Learned estimates of DFT results for known or invented materials (not calculations).

[ML-r2SCAN+rVV10] orthorhombic Cs2S3 [Cmc21, no. 36]: highest LO phonon frequency at Γ = 479 cm^-1
[ML-DFT (r2SCAN)] Ag2ZnAl2S5 [Cm]: highest LO phonon frequency at Γ = 512 cm^-1
[ML-DFT (r2SCAN)] tetragonal Ag2BaF2S2Sr [P4mm, no. 99]: highest LO phonon frequency at Γ = 360 cm^-1
[ML-DFT (r2SCAN)] monoclinic Fe8Li2S14Tl7 [Cc, no. 9]: highest LO phonon frequency at Γ = 417 cm^-1
[ML-DFT (r2SCAN)] CuAl3N2Se2 [I-4]: highest LO phonon frequency at Γ = 761 cm^-1
[ML-DFT (r2SCAN)] trigonal AgF6Rb2Sc [P-3m1, no. 164]: highest LO phonon frequency at Γ = 576 cm^-1
[ML-r2SCAN+U] orthorhombic BaCaGd4O8 [Pnma, no. 62]: highest LO phonon frequency at Γ = 602 cm^-1
[ML-r2SCAN+rVV10] MgAl2Se4 [I-4]: highest LO phonon frequency at Γ = 405 cm^-1
[ML-r2SCAN+rVV10] orthorhombic AgBaSTe2Y [Cmcm, no. 63]: highest LO phonon frequency at Γ = 261 cm^-1
[ML-r2SCAN+U] monoclinic Cr3LaO6 [C2/m, no. 12]: highest LO phonon frequency at Γ = 680 cm^-1
[ML-DFT (r2SCAN)] Y2(CN2)3 [C2/m]: highest LO phonon frequency at Γ = 2302 cm^-1
[ML-r2SCAN+rVV10] monoclinic Al2Cd2SSe4 [C2, no. 5]: highest LO phonon frequency at Γ = 452 cm^-1
[ML-DFT (r2SCAN)] triclinic O7Si2Zn2 [P-1, no. 2]: highest LO phonon frequency at Γ = 1211 cm^-1
[ML-DFT (r2SCAN)] monoclinic B2Cd3F38S2Zn9 [C2, no. 5]: highest LO phonon frequency at Γ = 1076 cm^-1
[ML-r2SCAN+rVV10] monoclinic S2Se3Sn3Te [C2/m, no. 12]: highest LO phonon frequency at Γ = 313 cm^-1
[ML-DFT (r2SCAN)] monoclinic HgS7SbY3 [C2/c, no. 15]: highest LO phonon frequency at Γ = 362 cm^-1
[ML-DFT (r2SCAN)] orthorhombic AuGa3GeO7 [Cmcm, no. 63]: highest LO phonon frequency at Γ = 851 cm^-1
[ML-r2SCAN+rVV10] orthorhombic Br3CdCs2 [Pnma, no. 62]: highest LO phonon frequency at Γ = 183 cm^-1
[ML-DFT (r2SCAN)] orthorhombic O5Sc2Zr [Cmc21, no. 36]: highest LO phonon frequency at Γ = 801 cm^-1
[ML-DFT (r2SCAN)] orthorhombic Ag2S2SiTe [Cmc21, no. 36]: highest LO phonon frequency at Γ = 542 cm^-1
[ML-r2SCAN+rVV10] monoclinic AuCaTe3Y [P21/m, no. 11]: highest LO phonon frequency at Γ = 200 cm^-1
[ML-r2SCAN+U] rhombohedral Ga3Mn8O22Si3V [R3, no. 146]: highest LO phonon frequency at Γ = 958 cm^-1
[ML-DFT (r2SCAN)] SrI2 [Fm-3m]: highest LO phonon frequency at Γ = 145 cm^-1
[ML-DFT (r2SCAN)] rhombohedral FInO [R-3m, no. 166]: highest LO phonon frequency at Γ = 621 cm^-1